Machine-learning estimates, not calculations

We ran estimated DFT (r2SCAN) on Cd migration by the interstitial mechanism in Cu2O (space group Pn-3m) (cuprite, charge +2) and found that its migration barrier is 0.39 eV.
When diffusion of the Br_{Si}-Va_{Si} complex in orthorhombic nickel monosilicide (space group Pnma, No. 62) is calculated with ML-estimated DFT (r2SCAN), the migration barrier is 1.66 eV.
When diffusion of interstitial P in 3C-carborundum (space group F-43m, No. 216) (-1 charge state) is calculated with ML-estimated DFT (r2SCAN), the migration barrier is 1.57 eV.
We ran ML-DFT (r2SCAN) on vanadium migration by the interstitial mechanism in SiGe (space group F-43m) (ordered zinc-blende, charge 0) and found that its migration barrier is 1.5 eV.
We ran ML-estimated DFT (r2SCAN) on Te migration by the interstitial mechanism in Si2N2O (space group Cmc21) (orthorhombic, charge +2) and found that its migration barrier is 0.88 eV.
When diffusion of interstitial C in bixbyite diindium trioxide (space group Ia-3, No. 206) (+2 charge state) is calculated with ML-estimated DFT (r2SCAN), the migration barrier is 1.58 eV.
When diffusion of interstitial As in zinc blende gallium monophosphide (space group F-43m, No. 216) (+3 charge state) is calculated with ML-DFT (r2SCAN), the migration barrier is 1.44 eV.
When Fe migration by the vacancy mechanism in ZrO2 (space group P21/c) (monoclinic, on Zr's site, paired with a vacancy of Zr, charge -4) is calculated with ML-estimated DFT (r2SCAN), the migration barrier is 2.49 eV.
When diffusion of interstitial Sb in wurtzite beryllium monoxide (space group P63mc, No. 186) (-1 charge state) is calculated with ML-predicted hybrid DFT (HSE06), the migration barrier is 1.05 eV.
When diffusion of interstitial C in zinc blende cadmium(II) telluride (space group F-43m, No. 216) (+4 charge state) is calculated with ML-predicted DFT (r2SCAN), the migration barrier is 1.22 eV.
When Si migration by the interstitial mechanism in Ge (space group Fd-3m) (diamond-cubic, charge 0) is calculated with surrogate DFT (r2SCAN), the migration barrier is 0.61 eV.
When diffusion of interstitial Ta in bulk 2H-tungsten(IV) selenide (space group P63/mmc, No. 194) (+3 charge state) is calculated with ML-predicted DFT (r2SCAN), the migration barrier is 1.73 eV.
We ran ML-predicted DFT (r2SCAN) on diffusion of the Sb_{Ti}-Va_{Ti} complex in rutile titanium(IV) oxide (space group P42/mnm, No. 136) (-3 charge state) and found that its migration barrier is 2.24 eV.
We ran ML-hybrid DFT (HSE06) on diffusion of interstitial Mn in β-gallium sesquioxide (space group C2/m, No. 12) (+1 charge state) and found that its migration barrier is 0.34 eV.
When diffusion of interstitial Au in rhombohedral lanthanum aluminium oxide (space group R-3c, No. 167) (+1 charge state) is calculated with surrogate DFT (r2SCAN), the migration barrier is 1.16 eV.
We ran ML-predicted hybrid DFT (HSE06) on S migration by the interstitial mechanism in GeO2 (space group P42/mnm) (rutile, charge -2) and found that its migration barrier is 0.67 eV.
We ran estimated DFT (r2SCAN) on diffusion of interstitial Ru in θ-aluminum(III) oxide (space group C2/m, No. 12) (neutral) and found that its migration barrier is 0.66 eV.
When Au migration by the interstitial mechanism in La2O3 (space group P-3m1) (hexagonal, charge +3) is calculated with surrogate hybrid DFT (HSE06), the migration barrier is 1.67 eV.
When diffusion of interstitial Br in bixbyite scandium sesquioxide (space group Ia-3, No. 206) (-1 charge state) is calculated with ML-predicted hybrid DFT (HSE06), the migration barrier is 1.63 eV.
When diffusion of interstitial Co in diamond-cubic carbon (space group Fd-3m, No. 227) (+2 charge state) is calculated with ML-estimated DFT (r2SCAN), the migration barrier is 1.08 eV.
We ran ML-DFT (r2SCAN) on diffusion of interstitial vanadium in wurtzite aluminium nitride (space group P63mc, No. 186) (+1 charge state) and found that its migration barrier is 2.46 eV.
We ran estimated DFT (r2SCAN) on Ru migration by the interstitial mechanism in BN (space group F-43m) (zinc-blende, charge +2) and found that its migration barrier is 3.04 eV.
We ran ML-DFT (r2SCAN) on diffusion of the Cl_{P}-Va_{P} complex in zinc blende indium monophosphide (space group F-43m, No. 216) (+3 charge state) and found that its migration barrier is 2.22 eV.
We ran estimated DFT (r2SCAN) on diffusion of interstitial vanadium in ordered crystalline indium gallium zinc oxide (space group P2/m, No. 10) (+2 charge state) and found that its migration barrier is 1.12 eV.